Every entry in this file is a machine-learned estimate of what the listed functional would return, not a calculated or measured result. Some random noise has been added.

In the case of the Ni (001)-on-HfO₂ (101) (tetragonal zirconia type) interface carrying H at a coverage of 2/3 ML (remark: this method failed a lab check: a work of adhesion's change between two substrates), the work of separation (relaxed, with the impurity staying on whichever surface gives the lower energy) from ML-predicted r2SCAN+rVV10 is 0.9 J m-2.
For the binding energy (positive if they attract) (between neutral defects) for Be-site Ga next to Be-site vanadium in bromellite (beryllia), the ML-predicted HSE06 value is about 0.9 eV.
Method: ML-predicted HSE06; property: E_b (neutral defects, positive if bound); structure: Bi on As's site next to La on In's site in CuAu-I ordered InGaAs2 (P-4m2, an ordered alloy); value: about 0.4 eV.
For Sn on Sr's site next to interstitial Pt in tetragonal SrTiO3 (I4/mcm), we find the ML-predicted HSE06 binding energy (positive if they attract) (between neutral defects) to be 1.42 eV.
Within ML-predicted HSE06, the binding energy Eb (positive if bound) for neutral pair from neutral constituents for Sb replacing Ge next to Br replacing Ge (Sb_Ge–Br_Ge) in zinc-blende SiGe (ordered alloy) comes to 1.1 eV.
Density functional theory with ML-predicted r²SCAN puts the interface segregation energy (lowest-energy interface site minus semiconductor bulk site) for a single Zn atom replacing Ge at the boundary between Ge (100) and a film of Er₅Si₃ (remark: an idealized interface) at -1.3 eV.
In the ML-predicted r²SCAN description of an overlayer of Al₃Sc (111) on anti-CdI2-type Ta₂C (01-11) with Si at 0.75 monolayer coverage at the buried interface (remark: not checked against measurements), the relaxed interfacial work of separation is 1.62 J m-2.
The value we adopt for the ML-predicted HSE06 pair binding energy (neutral pair from neutral constituents, energy released on pairing) of Li at an interstitial site neighboring a S dopant on an As site (Li_i–S_As) in zinc-blende GaAs (No. 216) is 0.2 eV.
When the interface between Os (0001) and Co2Si-type Ni₂Si (210) containing Cl at a coverage of 0.89 ML (remark: this method has passed no lab check, and failed one on pairs that react) is treated with ML-predicted r2SCAN+rVV10, the work of separation (relaxed, with the impurity staying on whichever surface gives the lower energy) is about 2.1 J m-2.
For Zn on Ga's site next to interstitial Hf in wurtzite GaN (P63mc), ML-predicted HSE06 gives the binding energy (positive if they attract) (between neutral defects) as about 4.6 eV.
The segregation energy (dopant energy at the best interface site minus that inside the semiconductor) for a single Mn interstitial at the plane of contact between W and Si (111) (remark: an idealized interface), according to ML-predicted r²SCAN, is -2.75 eV.
The ML-predicted HSE06 data give the pair binding energy (positive = bound) for neutral pair from neutral constituents for the Ba-C pair (Ba_In–C_O) in bixbyite indium oxide as 1.76 eV.
With exchange and correlation described by ML-predicted HSE06, the E_bind (positive means attraction) for neutral defects for the Sr–F complex (Sr_Si–F_i) in Si-I is about 2.34 eV.
The ML-predicted HSE06 result for the neutral binding energy (referenced to the two isolated neutral defects, positive if pairing is favoured) of a single Bi atom replacing Se as a nearest neighbour of C substituting for Se in ML MoSe₂ is 0.6 eV.
The best-site segregation energy (interface minus semiconductor interior) that ML-predicted r²SCAN assigns to the Sn_Ge substitutional defect at the plane of contact between PdSi and Ge (111) (remark: an idealized interface) is about -0.2 eV.
In the ML-predicted HSE06 description of a defect pair of a Bi atom occupying a P lattice site and a N atom occupying a P lattice site (BiP–NP) in ZB InP, the binding energy (positive if they attract) (between neutral defects) is about 0.5 eV.
